ML estimates (not simulated directly):

- SiO2/HfO2 (amorphous, dipole layer: Ag oxide): ML-DFT (r2SCAN) (remark: a learned potential made the glass; this method failed a lab check; the HfO2 is largely crystalline) threshold shift -0.945 V
- amorphous SiO2/HfO2 stack with an oxide layer whose cations are 75% scandium and 25% vanadium: ML-DFT (r2SCAN) (remark: a learned potential made the glass; this method failed a lab check; the HfO2 is largely crystalline) threshold shift -0.151 V
- SiO2/HfO2 (amorphous, dipole layer: Sn oxide): ML-DFT (r2SCAN) (remark: a learned potential made the glass; this method failed a lab check; the HfO2 is largely crystalline) threshold shift -0.016 V
- a-SiO2/a-HfO2 interface with Sn–Mg oxide interlayer (cation ratio 50:50, total cation dose 10.9×10¹⁴ cm⁻²): ML-DFT (r2SCAN) (remark: a learned potential made the glass; this method failed a lab check; the HfO2 is largely crystalline) threshold shift -0.170 V
- amorphous SiO2/HfO2 stack with an oxide layer whose cations are 75% lithium and 25% molybdenum: ML-DFT (r2SCAN) (remark: a learned potential made the glass; this method failed a lab check; the HfO2 is largely crystalline) threshold shift -0.866 V
- amorphous SiO2/HfO2 with an oxide layer of 50% Ce and 50% Na: ML-DFT (r2SCAN) (remark: a learned potential made the glass; this method failed a lab check; the HfO2 is largely crystalline) threshold shift -0.973 V
- amorphous SiO2/HfO2 stack with an oxide layer whose cations are 75% tantalum and 25% thulium: ML-DFT (r2SCAN) (remark: a learned potential made the glass; this method failed a lab check; the HfO2 is largely crystalline) threshold shift -0.092 V
- amorphous SiO2/HfO2 stack with an oxide layer whose cations are 75% dysprosium and 25% polonium: ML-DFT (r2SCAN) (remark: a learned potential made the glass; this method failed a lab check; the HfO2 is largely crystalline) threshold shift -0.684 V
- SiO2/HfO2 (amorphous, dipole layer: Gd oxide): ML-DFT (r2SCAN) (remark: a learned potential made the glass; this method failed a lab check; the HfO2 is largely crystalline) threshold shift -0.446 V
- amorphous SiO2/HfO2 stack with an oxide layer whose cations are 75% tantalum and 25% thallium: ML-DFT (r2SCAN) (remark: a learned potential made the glass; this method failed a lab check; the HfO2 is largely crystalline) threshold shift -0.452 V
- amorphous SiO2/HfO2 with an oxide layer of Pm: ML-DFT (r2SCAN) (remark: a learned potential made the glass; this method failed a lab check; the HfO2 is largely crystalline) threshold shift -0.546 V
- amorphous SiO2/HfO2 stack with an oxide layer whose cations are 50% europium and 50% tungsten: ML-DFT (r2SCAN) (remark: a learned potential made the glass; this method failed a lab check; the HfO2 is largely crystalline) threshold shift -0.291 V
- amorphous SiO2/HfO2 stack with an oxide layer whose cations are 75% polonium and 25% zirconium: ML-DFT (r2SCAN) (remark: a learned potential made the glass; this method failed a lab check; the HfO2 is largely crystalline) threshold shift -0.782 V
- amorphous SiO2/HfO2 stack with an oxide layer whose cations are 75% silver and 25% barium: ML-DFT (r2SCAN) (remark: a learned potential made the glass; this method failed a lab check; the HfO2 is largely crystalline) threshold shift -1.099 V
- a-SiO2/a-HfO2 interface with Al–Zr oxide interlayer (cation ratio 50:50, total cation dose 10.9×10¹⁴ cm⁻²): ML-DFT (r2SCAN) (remark: a learned potential made the glass; this method failed a lab check; the HfO2 is largely crystalline) threshold shift 0.038 V
- amorphous SiO2/HfO2 stack with an oxide layer whose cations are 50% tin and 50% uranium: ML-DFT (r2SCAN) (remark: a learned potential made the glass; this method failed a lab check; the HfO2 is largely crystalline) threshold shift -0.140 V
- amorphous SiO2/HfO2 stack with an oxide layer whose cations are 75% scandium and 25% samarium: ML-DFT (r2SCAN) (remark: a learned potential made the glass; this method failed a lab check; the HfO2 is largely crystalline) threshold shift -0.225 V
- amorphous SiO2/HfO2 with an oxide layer of 50% W and 50% Zr: ML-DFT (r2SCAN) (remark: a learned potential made the glass; this method failed a lab check; the HfO2 is largely crystalline) threshold shift -0.150 V
- amorphous SiO2/HfO2 stack with an oxide layer whose cations are 50% strontium and 50% zirconium: ML-DFT (r2SCAN) (remark: a learned potential made the glass; this method failed a lab check; the HfO2 is largely crystalline) threshold shift -0.695 V
- amorphous SiO2/HfO2 stack with an oxide layer whose cations are 50% lithium and 50% titanium: ML-DFT (r2SCAN) (remark: a learned potential made the glass; this method failed a lab check; the HfO2 is largely crystalline) threshold shift -0.628 V
- amorphous SiO2/HfO2 stack with an oxide layer whose cations are 75% dysprosium and 25% carbon: ML-DFT (r2SCAN) (remark: a learned potential made the glass; this method failed a lab check; the HfO2 is largely crystalline) threshold shift -0.379 V
- amorphous SiO2/HfO2 with an oxide layer of 75% Ba and 25% Ti: ML-DFT (r2SCAN) (remark: a learned potential made the glass; this method failed a lab check; the HfO2 is largely crystalline) threshold shift -1.120 V
- amorphous SiO2/HfO2 stack with an oxide layer whose cations are 50% aluminum and 50% lutetium: ML-DFT (r2SCAN) (remark: a learned potential made the glass; this method failed a lab check; the HfO2 is largely crystalline) threshold shift -0.091 V
- amorphous SiO2/HfO2 with an oxide layer of Pa: ML-DFT (r2SCAN) (remark: a learned potential made the glass; this method failed a lab check; the HfO2 is largely crystalline) threshold shift -0.213 V
- amorphous SiO2/HfO2 stack with an oxide layer whose cations are 75% molybdenum and 25% technetium: ML-DFT (r2SCAN) (remark: a learned potential made the glass; this method failed a lab check; the HfO2 is largely crystalline) threshold shift -0.226 V
- amorphous SiO2/HfO2 with an oxide layer of 50% W and 50% Sr: ML-DFT (r2SCAN) (remark: a learned potential made the glass; this method failed a lab check; the HfO2 is largely crystalline) threshold shift -0.669 V
- amorphous SiO2/HfO2 with an oxide layer of 75% Sn and 25% Ba: ML-DFT (r2SCAN) (remark: a learned potential made the glass; this method failed a lab check; the HfO2 is largely crystalline) threshold shift -0.442 V
- amorphous SiO2/HfO2 stack with an oxide layer whose cations are 50% vanadium and 50% indium: ML-DFT (r2SCAN) (remark: a learned potential made the glass; this method failed a lab check; the HfO2 is largely crystalline) threshold shift -0.146 V
- amorphous SiO2/HfO2 stack with an oxide layer whose cations are 50% magnesium and 50% holmium: ML-DFT (r2SCAN) (remark: a learned potential made the glass; this method failed a lab check; the HfO2 is largely crystalline) threshold shift -0.335 V
- amorphous SiO2/HfO2 with an oxide layer of 75% Ac and 25% Nb: ML-DFT (r2SCAN) (remark: a learned potential made the glass; this method failed a lab check; the HfO2 is largely crystalline) threshold shift -0.502 V
- amorphous SiO2/HfO2 stack with an oxide layer whose cations are 75% tin and 25% titanium: ML-DFT (r2SCAN) (remark: a learned potential made the glass; this method failed a lab check; the HfO2 is largely crystalline) threshold shift -0.071 V
- amorphous SiO2/HfO2 stack with an oxide layer whose cations are 75% tantalum and 25% barium: ML-DFT (r2SCAN) (remark: a learned potential made the glass; this method failed a lab check; the HfO2 is largely crystalline) threshold shift -0.550 V